Machine-learning estimates, not calculations

crystal & theory & remark & result \\
\hline
TiAl(101)/V-terminated VB$_{2}$(0001) interface & ML-r²SCAN+rVV10 & this method has passed no lab check, and failed one on pairs that react & work of separation (WoS) 4.55 J/m2 \\
Co$_{2}$Al$_{9}$(011)/YCu$_{5}$(10$\bar{1}$0) interface & ML-r²SCAN+rVV10 & - & work of interfacial separation 2.92 J/m2 \\
Fm-3m LaH2(111) on P63/mmc WB2(0001) & ML-r²SCAN+rVV10 & - & work of interfacial separation 2.82 J/m2 \\
NbAs(001)/CuPN$_{2}$(110) interface & ML-r²SCAN+rVV10 & this method failed a lab check: work of separation & work of interfacial separation 3.48 J/m2 \\
Pa-3 CuS2(100) on I4/mmm Ba2SnO4(001) & ML-r²SCAN+rVV10 & this method failed a lab check: work of separation & work of interfacial separation 0.48 J/m2 \\
rhombohedral MoS$_{2}$(0001)/AgI(100) interface & ML-r²SCAN+rVV10 & - & work of interfacial separation 0.26 J/m2 \\
bcc W(100)/Cu(110) interface & ML-r²SCAN+rVV10 & - & work of interfacial separation 4.35 J/m2 \\
MoB$_{2}$(10$\bar{1}$4)/InTe(111) interface & ML-r²SCAN+rVV10 & - & work of interfacial separation 1.48 J/m2 \\
Mg(10$\bar{1}$0)/MgAu(100) interface & ML-r²SCAN+rVV10 & - & work of interfacial separation 2.24 J/m2 \\
Ta$_{2}$B(211)/ErNiSb(110) interface & ML-r²SCAN+rVV10 & this method failed a lab check: work of separation & work of interfacial separation 2.98 J/m2 \\
Pa-3 PdAs2(100) on R-3m Y2C(0001) & ML-r²SCAN+rVV10 & - & work of interfacial separation 2.99 J/m2 \\
Nb$_{3}$Si$_{2}$(100)/Mo$_{3}$Al$_{2}$C(100) interface & ML-r²SCAN+rVV10 & - & work of interfacial separation 5.51 J/m2 \\
I4/mmm In(110) on R3m MoS2(0001) & ML-r²SCAN+rVV10 & this method failed a lab check: work of separation & work of interfacial separation 0.39 J/m2 \\
Hf$_{3}$Si$_{2}$(100)/HfO$_{2}$(001) (Pbca) interface & ML-r²SCAN+rVV10 & this method failed a lab check: work of separation & work of interfacial separation 2.48 J/m2 \\
CrB(010)/CdGeAs$_{2}$(110) interface & ML-r²SCAN+rVV10 & this method failed a lab check: work of separation & work of interfacial separation 3.17 J/m2 \\
HfRu(111)/ZrB$_{2}$(10$\bar{1}$1) interface & ML-r²SCAN+rVV10 & - & work of interfacial separation 4.06 J/m2 \\
I41/amd TbPO4(100) on P-3m1 CaMg2N2(0001) & ML-r²SCAN+rVV10 & - & work of interfacial separation 1.03 J/m2 \\
NbAs(103)/Nb$_{2}$GaC(0001) interface & ML-r²SCAN+rVV10 & - & work of interfacial separation 3.83 J/m2 \\
P6/mmm LaGa2(10-12) on Im-3m Na(110) & ML-r²SCAN+rVV10 & - & work of interfacial separation 1.16 J/m2 \\
CuAu(101)/BaF$_{2}$(111) interface & ML-r²SCAN+rVV10 & this method failed a lab check: a work of adhesion's change between two substrates & work of separation (WoS) 0.47 J/m2 \\
Im-3m W(100) on P63/mmc RhTe(10-10) & ML-r²SCAN+rVV10 & - & work of interfacial separation 3.55 J/m2 \\
Cu(110)/MnAs(10$\bar{1}$0) interface & ML-r²SCAN+rVV10 & - & work of interfacial separation 2.07 J/m2 \\
NbP(001)/Zr$_{2}$InN(0001) interface & ML-r²SCAN+rVV10 & - & work of interfacial separation 4.1 J/m2 \\
CsAu(110)/InN(11$\bar{2}$0) interface & ML-r²SCAN+rVV10 & - & work of interfacial separation 0.71 J/m2 \\